Estimated by a model fitted to DFT

formula; space group; case; functional; migration barrier [eV]
tin dioxide (SnO2); P4_2/mnm, No. 136; Nb_{i} diffusion, rutile, 2+ charge state; estimated DFT (r2SCAN); 1.45
gallium phosphide (GaP); F-43m, No. 216; Mo_{i} diffusion, zinc-blende, 4+ charge state; ML-hybrid DFT (HSE06); 1.92
zinc selenide (ZnSe); F-43m, No. 216; Ru_{i} diffusion, zinc-blende, 2+ charge state; ML-DFT (r2SCAN); 1.01
alumina (Al2O3); C2/m, No. 12; Ge_{i} diffusion, θ-phase, 2+ charge state; surrogate DFT (r2SCAN); 0.95
Ge; Fd-3m; Cu migration by the interstitial mechanism, diamond-cubic, charge 0; surrogate hybrid DFT (HSE06); 0.18
cadmium telluride (CdTe); F-43m, No. 216; Si_{i} diffusion, zinc-blende, 4+ charge state; ML-estimated hybrid DFT (HSE06); 1.48
gallium antimonide (GaSb); F-43m, No. 216; diffusion of Ga-site Y via Ga vacancies, zinc-blende, 1- charge state; surrogate DFT (r2SCAN); 1.86
silicon carbide (SiC); F-43m, No. 216; diffusion of C-site Fe via C vacancies, 3C, neutral charge state; estimated DFT (r2SCAN); 5.33
boron arsenide (BAs); F-43m, No. 216; Hf_{i} diffusion, zinc-blende, 3+ charge state; ML-estimated hybrid DFT (HSE06); 2.52
NiSi2; Fm-3m; Mo migration by the vacancy mechanism, fluorite-type, on Si's site, paired with a vacancy of Si; ML-estimated DFT (r2SCAN); 2.08
ZnO; P63mc; Ag migration by the interstitial mechanism, wurtzite, charge +2; ML-hybrid DFT (HSE06); 0.58
zirconium silicate (ZrSiO4); I4_1/amd, No. 141; Bi_{i} diffusion, zircon-type, 1+ charge state; estimated DFT (r2SCAN); 0.34